Surrogate-model predictions

CoPt(101) on a barium oxide (100) substrate | ML-estimated r²SCAN+rVV10 (remark: this method failed a lab check: work of separation) | separation work 0.89 J m⁻²
tantalum(110)–sodium tantalate (010) interface | ML-estimated r²SCAN+rVV10 (remark: this method failed a lab check: a work of adhesion's change between two substrates) | ideal work of separation (W_sep) 1.32 J m⁻²
strontium cyanamide (01-12) on a Pb2OClF(010) substrate | ML-estimated r²SCAN+rVV10 | separation work 0.39 J m⁻²
nickel nitride (0001) on a Ti2GaN(0001) substrate | ML-estimated r²SCAN+rVV10 | separation work 5.99 J m⁻²
Y4C5(100) on a lutetium(10-11) substrate | ML-estimated r²SCAN+rVV10 | separation work 2.29 J m⁻²
zirconium diboride (10-11) on a NbBO4(110) substrate | ML-estimated r²SCAN+rVV10 (remark: this method failed a lab check: work of separation) | separation work 1.76 J m⁻²
Ti(0001) on SiC(11−20) (4H structure) | ML-estimated r²SCAN+rVV10 (remark: this method failed its lab check) | ideal work of separation (W_sep) 4.44 J m⁻²
strontium sulfide (100) on a strontium hafnate (010) substrate | ML-estimated r²SCAN+rVV10 | separation work 1.84 J m⁻²
Cr5B3(112) on an antimony telluride (0001) substrate | ML-estimated r²SCAN+rVV10 (remark: this method failed a lab check: work of separation) | separation work 2.75 J m⁻²
Zr3AlN(021) on a Na2PtO2(011) substrate | ML-estimated r²SCAN+rVV10 (remark: this method failed a lab check: work of separation) | separation work 0.98 J m⁻²
Ir(001) on N-ended Ti3AlN(001) (antiperovskite structure) | ML-estimated r²SCAN+rVV10 (remark: this method has passed no lab check, and failed one on pairs that react) | ideal work of separation (W_sep) 5.05 J m⁻²
bismuth(01-12) on a LaZn5(10-10) substrate | ML-estimated r²SCAN+rVV10 | separation work 1.69 J m⁻²
trinickel silicide (100) on a CaAg(111) substrate | ML-estimated r²SCAN+rVV10 | separation work 2.84 J m⁻²
scandium monoselenide (100) on a LaZn5(0001) substrate | ML-estimated r²SCAN+rVV10 | separation work 1.36 J m⁻²
R-3m KLuS2(10-14) on R-3 BiI3(01-12) | ML-estimated r²SCAN+rVV10 | separation work 0.48 J m⁻²
P63/mmc NiSb(10-10) on Pnma BaCu2S2(100) | ML-estimated r²SCAN+rVV10 (remark: this method failed a lab check: work of separation) | separation work 1.41 J m⁻²